Surrogate-model predictions

## tetragonal VNi₃(001) on top of tetragonal Sr₂ZnN₂(001)
estimated r²SCAN+rVV10 results
remark: this method failed a lab check: work of separation
work of separation: 1.6 J/m²